Approximate values: calculated results with some random noise added.

For the ErSb/3C-SiC (110) contact (remark: this method failed its lab check; 4f levels left out), the hole barrier expected from approximate r2SCAN with HSE06 band edges is about 1.61 eV.
For RhPb2 on AlN(0001) (remark: this method failed its lab check), we find the approximate r2SCAN with HSE06 band edges hole barrier to be about 3.2 eV.
The value we adopt for the approximate r2SCAN with HSE06 band edges hole barrier of CoSn2 on N-terminated diamond(111) (remark: this method failed its lab check) is about 4.02 eV.
In this work, the hole barrier for monolayer SnO on a Co (101̄0) electrode (remark: the sheet didn't stay whole; this method failed a lab check: a barrier's change between two contacts, against spectra) at the approximate r2SCAN+rVV10 with HSE06 band edges level is 2.26 eV.
The hole barrier for the Mg/α-Ga₂O₃ (0001) contact (remark: this method failed its lab check), according to approximate r2SCAN with HSE06 band edges, is 5.00 eV.
For reference, the approximate r2SCAN+rVV10 with HSE06 band edges hole barrier for the tetragonal MoO₂ (100)/Sr₃SiO₅ (110) interface (remark: this method failed a lab check: a barrier's change between two metals on one substrate) is about 2.31 eV.
If approximate r2SCAN with HSE06 band edges is used for the Ba/Si (100) contact, the resulting hole barrier is 0.9 eV.
The approximate r2SCAN+rVV10 with HSE06 band edges result for the hole barrier of the ZrW₂ (110)/RbHgF₃ (110) interface (remark: this method failed a lab check: a barrier's change between two metals on one substrate) is about 1.96 eV.
For reference, the approximate r2SCAN+rVV10 with HSE06 band edges hole barrier for monolayer GaSe on a Rh (111) electrode (remark: this method failed a lab check: a barrier's change between two contacts, against spectra) is about 1.84 eV.
Method: approximate r2SCAN with HSE06 band edges; property: hole barrier; structure: Er3Si5 on InGaP2(001) (remark: this method failed a lab check: a barrier's change between two contacts on one III–V crystal; this method failed a lab check: a barrier's change between two nitrides or other such compounds on Si or Ge; 4f levels left out); value: about 1.16 eV.
Based on approximate r2SCAN+rVV10 with HSE06 band edges, the hole barrier for Pm-3m BaMoO3(111) on Cmcm Ta3N5(110) (remark: this method failed a lab check: a barrier's change between two metals on one substrate) is estimated at about 2.27 eV.
For a system consisting of CoSi2 on BAs(001) (remark: this method failed a lab check: a barrier's change between two contacts on one III–V crystal; this method failed a lab check: a barrier's change between two nitrides or other such compounds on Si or Ge), the approximate r2SCAN with HSE06 band edges hole barrier is about -0.2 eV.
Property: hole barrier; system: the NbB (010)/KDyS₂ (101̄4) interface (remark: this method failed a lab check: a barrier's change between two metals on one substrate; 4f levels left out); approximate r2SCAN+rVV10 with HSE06 band edges value: about 2.8 eV.
